Estimates, from a fitted model

For each compound: ML-estimated mean atomic volume [Å³/atom]; ML-estimated nanoindentation hardness [GPa]; ML-estimated formation enthalpy [eV/atom]
Ir2InO [No. 225]: 13.77, 7.5, -0.47
Cs3LiTl3Cl13: 31.0, 0.58, -1.44
Ca0.2Sr0.8TiGeO5: 12.69, 5.9, -2.88
Cu3O8PbS2V2: 13.66, 4.08, -1.52
La2SSn2: 28.4, 2.78, -1.36
NaH6Ru: 9.38, 1.58, -0.09
CoRb6S4 [No. 186]: 33.2, 0.95, -1.16
GaLa3Se5O [No. 62]: 24.3, 3.23, -2.18
Pd3Sr2As4O14 [P-1]: 14.67, 4.93, -1.69
TmNi2B2N: 10.43, 11.9, -0.79
Mo2YbLiO8: 13.01, 5.4, -2.58
Y2Te4SeS: 26.9, 1.87, -1.24
Zr8S3N4: 14.94, 9.3, -1.84
LiH5C2O: 8.43, 1.85, -0.54
C8H2O8Os3W2: 15.36, 5.7, -0.68
AgV4Mg3O12: 10.34, 10.9, -2.53